Approximate values from a learned model for possibly hypothetical materials (not simulated directly):

[ML-r²SCAN with HSE06 band edges] ScPO₂(SeO₃)₂ (P2₁/c, No. 14), vacant O site (Va_{O}) (remark: further charges may be stable): (-/0) charge transition level above the VBM = 3.9 eV
[ML-r²SCAN+rVV10 with HSE06 band edges] WMoS₄ (Amm2, No. 38), native Mo interstitial (Moᵢ) (remark: further charges may be stable): (-/0) charge transition level above the VBM = 1.2 eV
[ML-HSE06 hybrid DFT] CuAlO2 (P63/mmc), interstitial H (remark: further charges may be stable): (-/0) charge transition level above the VBM = 2.4 eV
[ML-HSE06 hybrid DFT] SrCuSF (P4/nmm, No. 129), vacant Cu site (Va_{Cu}) (remark: further charges may be stable): (-/0) charge transition level above the VBM = 0.1 eV
[ML-HSE06 hybrid DFT] Na₄Y₃BiS₈ (Pmma, No. 51), vacant Na site (Va_{Na}) (remark: further charges may be stable): (-/0) charge transition level above the VBM = 0.2 eV
[ML-r²SCAN+rVV10 with HSE06 band edges] CdZnSe₂ (Pmn2₁, No. 31), Li-for-Cd substitution (Li_{Cd}) (remark: further charges may be stable): (-/0) charge transition level above the VBM = 0.1 eV
[ML-DD-RSH-CAM] AgIn2AsSe2 (I-4m2), As on Se's site (remark: further charges may be stable): (-/0) charge transition level above the VBM = 0.7 eV
[ML-r²SCAN with HSE06 band edges] LuTaO₄ (I4₁/a, No. 88), vanadium-for-Ta substitution (remark: further charges may be stable): (-/0) charge transition level above the VBM = 3.3 eV